Formula; Symmetry; Theory; Result
B2W3; P4/mbm, tetragonal; ML-r²SCAN; orientation-averaged linear expansion coefficient α(300 K) 5.6 10⁻⁶/K
Ca3Pd3Sn2; P-6m2, hexagonal; ML-r2SCAN, quasi-harmonic to first order; direction-averaged linear expansion coefficient α_L(300 K) computed with the r2SCAN functional 16.4 10⁻⁶/K
Al9HfO19Sr2; P-1, triclinic; ML-r2SCAN+rVV10, quasi-harmonic to first order; direction-averaged linear expansion coefficient α_L(300 K) computed with the r2SCAN functional 5.8 10⁻⁶/K
tantalum diboride (TaB2); P6/mmm, hexagonal; ML-r2SCAN, quasi-harmonic to first order; direction-averaged linear expansion coefficient α_L(300 K) computed with the r2SCAN functional 7.1 10⁻⁶/K
Bi3O6Sc; P-43m, cubic; ML-r2SCAN, quasi-harmonic to first order; direction-averaged linear expansion coefficient α_L(300 K) computed with the r2SCAN functional 8.9 10⁻⁶/K
Rh3Sb2Sr; C2/m, monoclinic; ML-r2SCAN, quasi-harmonic to first order; direction-averaged linear expansion coefficient α_L(300 K) computed with the r2SCAN functional 10.6 10⁻⁶/K
C6InN5S3Zn3; R3m, rhombohedral; ML-r²SCAN; orientation-averaged linear expansion coefficient α(300 K) 8.6 10⁻⁶/K
KN10Sc4SrZr3; P3m1, trigonal; ML-r2SCAN, quasi-harmonic to first order; direction-averaged linear expansion coefficient α_L(300 K) computed with the r2SCAN functional 9.1 10⁻⁶/K
BaPd4Au8; P-4m2; ML-r2SCAN, quasi-harmonic to first order; direction-averaged linear expansion coefficient α_L(300 K) computed with the r2SCAN functional 14.4 10⁻⁶/K
Ni4Pd; R-3m, rhombohedral; ML-r²SCAN; orientation-averaged linear expansion coefficient α(300 K) 12.1 10⁻⁶/K
samarium niobate (SmNbO4); P3, trigonal; ML-r2SCAN, quasi-harmonic to first order; direction-averaged linear expansion coefficient α_L(300 K) computed with the r2SCAN functional 9.8 10⁻⁶/K
AcAl7O12; R-3; ML-r²SCAN; orientation-averaged linear expansion coefficient α(300 K) 6.4 10⁻⁶/K
As4B18O21; R32, rhombohedral; ML-r2SCAN, quasi-harmonic to first order; direction-averaged linear expansion coefficient α_L(300 K) computed with the r2SCAN functional 5.1 10⁻⁶/K
Pb2BN; P-6m2; ML-r2SCAN, quasi-harmonic to first order; direction-averaged linear expansion coefficient α_L(300 K) computed with the r2SCAN functional 14.1 10⁻⁶/K
Cu2F4Na3; Pbcn, orthorhombic; ML-r2SCAN, quasi-harmonic to first order; direction-averaged linear expansion coefficient α_L(300 K) computed with the r2SCAN functional 29.5 10⁻⁶/K
Cu4WO5; P4/nmm; ML-r2SCAN, quasi-harmonic to first order; direction-averaged linear expansion coefficient α_L(300 K) computed with the r2SCAN functional 8.8 10⁻⁶/K
CNiY; R-3, rhombohedral; ML-r2SCAN, quasi-harmonic to first order; direction-averaged linear expansion coefficient α_L(300 K) computed with the r2SCAN functional 7.0 10⁻⁶/K
Hf6S2ScSi2; Pmm2, orthorhombic; ML-r2SCAN, quasi-harmonic to first order; direction-averaged linear expansion coefficient α_L(300 K) computed with the r2SCAN functional 8.1 10⁻⁶/K
Mn4Ta4Ti5V2W5; Cmcm, orthorhombic; ML-r²SCAN; orientation-averaged linear expansion coefficient α(300 K) 6.7 10⁻⁶/K
PbRb2Te6Th2; C2/m, monoclinic; ML-r2SCAN, quasi-harmonic to first order; direction-averaged linear expansion coefficient α_L(300 K) computed with the r2SCAN functional 17.7 10⁻⁶/K
CuHgSb4O12; C2; ML-r2SCAN, quasi-harmonic to first order; direction-averaged linear expansion coefficient α_L(300 K) computed with the r2SCAN functional 5.4 10⁻⁶/K
B4MgN4Sc5; R-3m, rhombohedral; ML-r2SCAN, quasi-harmonic to first order; direction-averaged linear expansion coefficient α_L(300 K) computed with the r2SCAN functional 7.4 10⁻⁶/K
CGaMnY2; P4/mmm, tetragonal; ML-r2SCAN, quasi-harmonic to first order; direction-averaged linear expansion coefficient α_L(300 K) computed with the r2SCAN functional 9.2 10⁻⁶/K
TiB2; P6/mmm; ML-r²SCAN; orientation-averaged linear expansion coefficient α(300 K) 5.1 10⁻⁶/K